Formula	Space group	Case	Method	Remark	Transition level above valence band (+1/0) [eV]
Sc2(CN2)3	R-3c	N vacancy	ML-hybrid DFT (HSE06)	further charges may be stable	3.78
MgAl2C2	P-3m1	C on Al's site	ML-r²SCAN with HSE06 band edges	further charges may be stable	1.73
MnSc2HfS6	R3	Al on Mn's site	ML-r²SCAN with HSE06 band edges	further charges may be stable	2.29
Nd2USe5	Pnma	U vacancy	ML-r²SCAN+rVV10 with HSE06 band edges	further charges may be stable; 4f levels left out	0.32
MgHgCd2Se4	I-42m	Tb on Hg's site	ML-r²SCAN+rVV10 with HSE06 band edges	further charges may be stable; 4f levels left out	1.60
B2Ba2MgO6	R-3m, No. 166	Si substituting for B	ML-hybrid DFT (HSE06)	further charges may be stable	3.39
Ag2MgS4Sn	I-4, No. 82	Mg-on-Sn antisite	ML-hybrid DFT (HSE06)	further charges may be stable	0.23
Ga7InO12	P-1, No. 2	Mn substituting for In	ML-hybrid DFT (HSE06)	further charges may be stable	1.49
MgSe2Zn	R3m, No. 160	Al substituting for Zn	ML-r²SCAN+rVV10 with HSE06 band edges	further charges may be stable	2.74
Ca4Nb2O9	P21/c	Hf on Ca's site	ML-r²SCAN with HSE06 band edges	further charges may be stable	4.62
CaO6V2	C2/m, No. 12	La substituting for Ca	ML-r²SCAN with HSE06 band edges	further charges may be stable	3.51
Ba2BiMgSb	Cmc2_1, No. 36	Zn substituting for Mg	ML-r²SCAN+rVV10 with HSE06 band edges	further charges may be stable	0.01
NY	P6_3mc, No. 186	N monovacancy	ML-hybrid DFT (HSE06)	further charges may be stable	2.47
BaMn4As2Te2	I4/mmm	As vacancy	ML-hybrid DFT (HSE06)	further charges may be stable	0.84
AlF3	Fd-3m	interstitial F	ML-r²SCAN with HSE06 band edges	further charges may be stable	1.13
In4AsP3	P-43m	O on P's site	ML-r²SCAN+rVV10 with HSE06 band edges	further charges may be stable	1.02
BaGe2MgO8Zn2	P-3m1, No. 164	F substituting for O	ML-r²SCAN with HSE06 band edges	further charges may be stable	3.85
RaSnF4	P4/nmm	F vacancy	ML-hybrid DFT (HSE06)	further charges may be stable	3.62
CuInO2	P63/mmc	interstitial Li	ML-r²SCAN with HSE06 band edges	further charges may be stable	1.63
Fe2S4Tl3	Pnma, No. 62	Al substituting for Fe	ML-r²SCAN+rVV10 with HSE06 band edges	further charges may be stable	0.57
AuCa2Sb	Fm-3m, No. 225	W substituting for Sb	ML-DD-RSH-CAM	further charges may be stable	0.01
CaTiSiO5	C2/c	Fe on Ti's site	ML-r²SCAN with HSE06 band edges	further charges may be stable	1.47
Sr5Ga6O14	P21/c	Ce on Sr's site	ML-r²SCAN with HSE06 band edges	further charges may be stable	4.67
NaO4STl	P31c, No. 159	O monovacancy	ML-hybrid DFT (HSE06)	further charges may be stable	1.52
AgAsLi2	Cmcm, No. 63	As monovacancy	ML-r²SCAN with HSE06 band edges	further charges may be stable	0.78
CsNaTe	P4/nmm, No. 129	Te monovacancy	ML-DD-RSH-CAM	further charges may be stable	2.76
Be4SeS3	Pmn21	F on S's site	ML-r²SCAN with HSE06 band edges	further charges may be stable	3.28
KPZn	P4/nmm, No. 129	P self-interstitial	ML-r²SCAN+rVV10 with HSE06 band edges	further charges may be stable	0.49
CaO2	C2/c, No. 15	F substituting for O	ML-DD-RSH-CAM	further charges may be stable	2.43
GaLa3O6	Cmc2_1, No. 36	Zr substituting for La	ML-r²SCAN with HSE06 band edges	further charges may be stable	4.72
BaYF5	C2/c	Mn on Y's site	ML-DD-RSH-CAM	further charges may be stable	3.70